Crystal	Space group	Theory	Volume [Å³ per atom]
AlZnCa	Imma, No. 74	ML-DFT-r2SCAN	21
InMg3PrCa3Ge8	Cmce, No. 64	ML-DFT-r2SCAN	22
Sr3BO4F	I4/mcm, No. 140	ML-DFT-r2SCAN	14
CrV6O12	I4/m	ML-r2SCAN+U	10.0
Ru7Sc	Fm-3m, No. 225	ML-DFT-r2SCAN	14
C10H11ClO4S	P21, No. 4	ML-r2SCAN+rVV10	9.9
Mg4Al2S7	Cc	ML-DFT-r2SCAN	22
ThSr6PoO10	P21, No. 4	ML-DFT-r2SCAN	17